Neural-network predictions for possibly hypothetical materials (not simulated directly):

Calculations on Zn in Ag at 750 K with ML-DFT (r2SCAN) yield a Gibbs energy of GB segregation of -0.14 eV.
With ML-DFT (r2SCAN), we obtain for the Ag(In) alloy at 600 K a Gibbs energy of GB segregation of -0.12 eV.
Calculations on the Au(Li) alloy at 400 K with ML-DFT (r2SCAN) yield a Gibbs energy of GB segregation of -0.09 eV.
With ML-DFT (r2SCAN), we obtain for Au in Pt at 700 K a Gibbs energy of GB segregation of -0.15 eV.
With ML-DFT (r2SCAN), we obtain for the Ni(K) alloy at 800 K a Gibbs energy of GB segregation of -1.98 eV.
Calculations on Hf in Al at 750 K with ML-DFT (r2SCAN) yield a Gibbs energy of GB segregation of -0.32 eV.
With ML-DFT (r2SCAN), we obtain for the Co(S) alloy at 550 K a Gibbs energy of GB segregation of -1.06 eV.
Calculations on Te in Al at 400 K with ML-DFT (r2SCAN) yield a Gibbs energy of GB segregation of -1.10 eV.
Calculations on the Cu(In) alloy at 500 K with ML-DFT (r2SCAN) yield a Gibbs energy of GB segregation of -0.56 eV.
Calculations on the Cu(H) alloy at 800 K with ML-DFT (r2SCAN) yield a Gibbs energy of GB segregation of -0.20 eV.
Calculations on the Co(Te) alloy at 600 K with ML-DFT (r2SCAN) yield a Gibbs energy of GB segregation of -0.85 eV.
Calculations on Sn in Rh at 550 K with ML-DFT (r2SCAN) yield a Gibbs energy of GB segregation of -0.55 eV.